These calculated values have been blurred a little, so none is exact

* monoclinic Ga2O3, substitutional lithium on the gallium sublattice next to a Zn_Ga substitution: approximate HSE06 thermodynamic 0/-1 level above the valence band 1.56 eV